Estimated by a model fitted to DFT

Compound  Symmetry  System  Method  Remark  Result
θ-Al2O3  C2/m  Sc on Al's site next to Si on Al's site  ML-estimated hybrid DFT (HSE06)  shallow levels aren't counted  transition level (-1/+1) above Ev 5.91 eV
monoclinic ZrO2  P21/c  interstitial Cr next to interstitial F  ML-estimated hybrid DFT (HSE06)  shallow levels aren't counted  double acceptor level (-2/-1) above Ev 4.99 eV
4H-SiC  P63mc  Ga on Si's site next to Ru on C's site  ML-hybrid DFT (HSE06)  shallow levels aren't counted  donor level (0/+1) above Ev 2.18 eV
2H-MoS2  P63/mmc  F on S's site next to Hf on Mo's site  ML-hybrid DFT (HSE06)  shallow levels aren't counted  acceptor level (-1/0) above Ev 0.28 eV
HfZrO4  Pc  F on O's site next to K on Zr's site, an ordered alloy  ML-predicted hybrid DFT (HSE06)  shallow levels aren't counted  transition level (-2/0) above Ev 1.62 eV
GaP  -  Si-Co pair (Si_Ga–Co_i)  ML-hybrid DFT (HSE06)  shallow levels aren't counted  double donor level (+1/+2) above Ev 1.35 eV
monoclinic HfO2  P21/c  Ba on Hf's site next to Na on Hf's site  ML-hybrid DFT (HSE06)  shallow levels aren't counted  transition level (-5/-3) above Ev 2.68 eV
GaSb  -  Cr-H pair (Cr_i–H_i)  ML-predicted hybrid DFT (HSE06)  shallow levels aren't counted  donor level (0/+1) above Ev 0.47 eV
C  Fd-3m  B on C's site next to Pd on C's site  ML-estimated hybrid DFT (HSE06)  shallow levels aren't counted  triple acceptor level (-3/-2) above Ev 5.23 eV
monoclinic Ga2O3  -  C-Cu pair (C_O–Cu_i)  surrogate hybrid DFT (HSE06)  shallow levels aren't counted  transition level (+3/+5) above Ev 1.87 eV
bixbyite In2O3  Ia-3  Ca on In's site next to S on O's site  surrogate hybrid DFT (HSE06)  shallow levels aren't counted  transition level (-1/+1) above Ev 2.1 eV
Si  -  Au-Pt pair (AuSi–PtSi)  ML-predicted hybrid DFT (HSE06)  shallow levels aren't counted  acceptor level (-1/0) above Ev 0.57 eV
quartz (SiO2)  P3221, No. 154  Fe-O pair (Fe_i–O_i)  surrogate hybrid DFT (HSE06)  shallow levels aren't counted  acceptor level (-1/0) above Ev 4.67 eV
c-BN  -  Cl-Ti pair (ClN–TiB)  ML-estimated hybrid DFT (HSE06)  shallow levels aren't counted  acceptor level (-1/0) above Ev 5.53 eV